Ga3La10Pt3Sb4 (No. 123); ML-r2SCAN, quasi-harmonic to first order; direction-averaged linear expansion coefficient α_L(300 K) computed with the r2SCAN functional: 11.4 ppm/°C
Al3Ba2Ga3La2S14 (No. 35); ML-r2SCAN, quasi-harmonic to first order; direction-averaged linear expansion coefficient α_L(300 K) computed with the r2SCAN functional: 10.2 ppm/°C
Ba4LuO16Re2V2 (No. 8); ML-r2SCAN, quasi-harmonic to first order; direction-averaged linear expansion coefficient α_L(300 K) computed with the r2SCAN functional: 8.6 ppm/°C
HoTa3Mn3AlB10 (C2); ML-r2SCAN, quasi-harmonic to first order; direction-averaged linear expansion coefficient α_L(300 K) computed with the r2SCAN functional: 6.6 ppm/°C
CdSe4Zn3 (No. 215); ML-r2SCAN, quasi-harmonic to first order; direction-averaged linear expansion coefficient α_L(300 K) computed with the r2SCAN functional: 7.3 ppm/°C
B4FeZr (No. 65); ML-r²SCAN; average linear thermal expansion coefficient at 300 K: 5.9 ppm/°C
Ag2As2O5Sr (No. 4); ML-r2SCAN+rVV10, quasi-harmonic to first order; direction-averaged linear expansion coefficient α_L(300 K) computed with the r2SCAN functional: 13.2 ppm/°C
Hf3CdB4 (R-3m); ML-r2SCAN, quasi-harmonic to first order; direction-averaged linear expansion coefficient α_L(300 K) computed with the r2SCAN functional: 7.4 ppm/°C
O4SiZn2 (No. 62); ML-r2SCAN, quasi-harmonic to first order; direction-averaged linear expansion coefficient α_L(300 K) computed with the r2SCAN functional: 2.4 ppm/°C
KP3Sn2 (No. 157); ML-r²SCAN; average linear thermal expansion coefficient at 300 K: 11.2 ppm/°C
NbO4Sn (No. 30); ML-r2SCAN, quasi-harmonic to first order; direction-averaged linear expansion coefficient α_L(300 K) computed with the r2SCAN functional: 4.7 ppm/°C
Hf7SiN8 (Fm-3m); ML-r²SCAN; average linear thermal expansion coefficient at 300 K: 7.6 ppm/°C
Ba2MgO9RaTa2 (No. 73); ML-r²SCAN; average linear thermal expansion coefficient at 300 K: 10.1 ppm/°C
Pd16S7 (I-43m); ML-r²SCAN; average linear thermal expansion coefficient at 300 K: 11.1 ppm/°C
Ga2Hf (No. 191); ML-r²SCAN; average linear thermal expansion coefficient at 300 K: 12.2 ppm/°C
Ga4P3Sb (No. 31); ML-r2SCAN+rVV10, quasi-harmonic to first order; direction-averaged linear expansion coefficient α_L(300 K) computed with the r2SCAN functional: 6.0 ppm/°C